Estimates, from a fitted model

Table. ML-estimated linear expansion coefficient [10⁻⁶ K⁻¹].
Ga2La2NiO13Te2 8.9
Mn0.67Zr0.33Al3 14.1
Os3Si 7.1
PrY6Nb2InO17 8.9
PbBr4 32.3
Na0.98Fe0.29Co0.71O2 11.3
AuI3 35.3
Be2SbN3 5.9
TiO0.92N0.08 10.3
Nb0.916B1.8Y0.2 6.8
Cd2InCuS4 6.9
Ru2O3 7.2
La3FeO6 9.2
Sn2.1902Ir0.1398Cu 17.2
LiY3O5 11.3
GaFO 8.1
Cs7Zn3H13 29.6
Sc2O(SO4)2 6.1
Cu0.1Co1.9O3 (R-3c) 9.2
ScAgSe2 14.3
SrHfAs2O8 7.1
Hf0.96Ti0.04C0.94 7.3
LaRhS3 11.3
Lu2MnAl2P6O22 7.1
H0.04Ti0.96N 9.3
Ag2Ga0.03Si0.97Se3 (Imm2) 10.2
Ba0.4Ca3.6YB3O10 7.5
K0.99Fe0.84Ni0.16O2 (R-3m) 13.5
HfCo2Ge 10.6
Ca6Co5O13 12.6
Pb0.96Cd0.04Te 20.4
NiCo3S4O16 11.8